Estimates from a network trained on simulations for known or invented materials (not first-principles results).

Task: estimate the ML-r2SCAN+rVV10 result for a-(Ta2O5)0.93(Al2O3)0.05(Nb2O5)0.02 (remark: a learned potential made the glass).
Answer: density 7.24 g/cm³

Task: estimate the ML-r2SCAN+rVV10 result for amorphous Ba59Si27La14 oxide (remark: a learned potential made the glass).
Answer: density 5.09 g/cm³

Q: What does ML-r2SCAN+rVV10 give for amorphous Ge17As37In15Ti31 (remark: a learned potential made the glass)?
A: The density is 5.69 g/cm³.

Q: What does ML-r2SCAN+rVV10 give for Si0.73Ba0.16Ta0.11O0.41N0.99 glass (remark: a learned potential made the glass)?
A: The density is 4.25 g/cm³.

Task: estimate the ML-r2SCAN+rVV10 result for a-(Ta2O5)0.65(Nb2O5)0.19(Bi2O3)0.12(Ga2O3)0.04 (remark: a learned potential made the glass).
Answer: density 6.92 g/cm³

Q: What does ML-r2SCAN+rVV10 give for amorphous Te47Ti32Ba21 oxide (remark: a learned potential made the glass)?
A: The density is 5.00 g/cm³.

Q: What does ML-r2SCAN+rVV10 give for amorphous Si44Ge43Zn13 oxide (remark: a learned potential made the glass)?
A: The density is 3.17 g/cm³.

Q: What does ML-r2SCAN+rVV10 give for a-(ZnO)0.753(Ga2O3)0.067(SiO2)0.124(In2O3)0.056 (remark: a learned potential made the glass)?
A: The density is 5.25 g/cm³.

Task: estimate the ML-r2SCAN+rVV10 result for a-(In2O3)0.73(SnO2)0.198(Ga2O3)0.072 (remark: a learned potential made the glass).
Answer: density 6.76 g/cm³

Q: What does ML-r2SCAN+rVV10 give for amorphous Hf92Zn8 oxide (remark: a learned potential made the glass)?
A: The density is 9.34 g/cm³.

Task: estimate the ML-r2SCAN+rVV10 result for a-(SnO2)0.74(GeO2)0.22(MgO)0.04 (remark: a learned potential made the glass).
Answer: density 6.02 g/cm³

Q: What does ML-r2SCAN+rVV10 give for a-B0.48La0.39Si0.13O0.335N0.82 (remark: a learned potential made the glass)?
A: The density is 4.64 g/cm³.

Task: estimate the ML-r2SCAN+rVV10 result for a-Al0.69La0.17Ba0.14O0.838N0.394 (remark: a learned potential made the glass).
Answer: density 4.26 g/cm³

Task: estimate the ML-r2SCAN+rVV10 result for a-Sb37Te20S43 (remark: a learned potential made the glass).
Answer: density 4.69 g/cm³

Task: estimate the ML-r2SCAN+rVV10 result for amorphous Zn75Si18W7 oxide (remark: a learned potential made the glass).
Answer: density 5.12 g/cm³

Task: estimate the ML-r2SCAN+rVV10 result for a-Si0.9Ca0.1O0.99N0.607 (remark: a learned potential made the glass).
Answer: density 2.66 g/cm³

Task: estimate the ML-r2SCAN+rVV10 result for a-Ge48As39Sb13 (remark: a learned potential made the glass).
Answer: density 5.32 g/cm³

Task: estimate the ML-r2SCAN+rVV10 result for a-Si0.93B0.07O1.684N0.187 (remark: a learned potential made the glass).
Answer: density 2.26 g/cm³

Q: What does ML-r2SCAN+rVV10 give for a-(Al2O3)0.37(MgO)0.438(TiO2)0.192 (remark: a learned potential made the glass)?
A: The density is 3.17 g/cm³.

Q: What does ML-r2SCAN+rVV10 give for a-(Al2O3)0.695(SrO)0.305 (remark: a learned potential made the glass)?
A: The density is 3.34 g/cm³.

Task: estimate the ML-r2SCAN+rVV10 result for a-Ge13As21Se66 (remark: a learned potential made the glass).
Answer: density 4.25 g/cm³

Q: What does ML-r2SCAN+rVV10 give for a-Ge16P8Te76 (remark: a learned potential made the glass)?
A: The density is 5.34 g/cm³.

Task: estimate the ML-r2SCAN+rVV10 result for amorphous N54Cr38Hf8 oxynitride with 35% N (remark: a learned potential made the glass).
Answer: density 4.00 g/cm³

Task: estimate the ML-r2SCAN meta-GGA result for Zr42Ni42P16 metallic glass (remark: a learned potential made the glass).
Answer: density 7.15 g/cm³